{"compound": "a-Al29.3Mg7.9Zr6.6O38.8N17.4", "method": "ML-r2SCAN with HSE06's shift", "remark": "a learned potential made the glass; this method failed a lab check", "estimated Tauc optical gap [eV]": 4.14}
{"compound": "a-Si34.7K6.6O30.5N28.2", "method": "ML-r2SCAN with HSE06's shift", "remark": "a learned potential made the glass; this method failed a lab check", "estimated Tauc optical gap [eV]": 4.98}